# Surrogate-model predictions for materials that may not exist (not simulated directly)

1. C7HNi [Pnma, orthorhombic], (001) slab: ML-r2SCAN meta-GGA E_surf 0.08 J m⁻²
2. BeLaGa3OS6 [P21, monoclinic], (10-2) slab: ML-r2SCAN+rVV10 E_surf 0.79 J m⁻²
3. HfZr2Ga9 [P4/mmm, tetragonal], (110) slab: ML-r2SCAN meta-GGA E_surf 0.98 J m⁻²
4. Fe3Ca8 [Cmmm, orthorhombic], (081) slab: ML-r2SCAN meta-GGA E_surf 0.54 J m⁻²
5. LuMgAsSe [Pnma, orthorhombic], (100) slab: ML-r2SCAN+rVV10 E_surf 0.77 J m⁻²
6. Hf6FeAs2 [P-62m, hexagonal], (11-20) slab: ML-r2SCAN+rVV10 E_surf 2.03 J m⁻²
7. LiCaGa2 [Fm-3m], (110) surface: ML-r2SCAN meta-GGA E_surf 0.70 J m⁻²
8. SnF3 [C2/c, monoclinic], (100) slab: ML-r2SCAN+U E_surf 0.20 J m⁻²
9. Nb2Pt3B6 [R-3m], (0001) surface: ML-r2SCAN meta-GGA E_surf 1.22 J m⁻²
10. CaSnO3 [I4/mcm, tetragonal], (110) slab: ML-r2SCAN meta-GGA E_surf 1.31 J m⁻²
11. Li8Lu4In12S7O21 [P4mm, tetragonal], (211) slab: ML-r2SCAN meta-GGA E_surf 0.97 J m⁻²
12. Na2CuSb [Cmcm, orthorhombic], (100) slab: ML-r2SCAN+rVV10 E_surf 0.41 J m⁻²